Estimates for ideal, clean interfaces

| Compound | Theory | Interfacial work of separation [J m-2] |
|---|---|---|
| Cmce Ga(111) on top of P4/mmm CuAu(001) | ML-predicted r2SCAN+rVV10 | 2.74 |